| crystal | theory | remark | Schottky barrier Φ_n [eV] |
|---|---|---|---|
| SrMg2Sb2(10-11) (P-3m1) covered by MoP(10-10) (P-6m2) | ML-r²SCAN+rVV10 with HSE06 band edges | this method failed a lab check | 0.99 |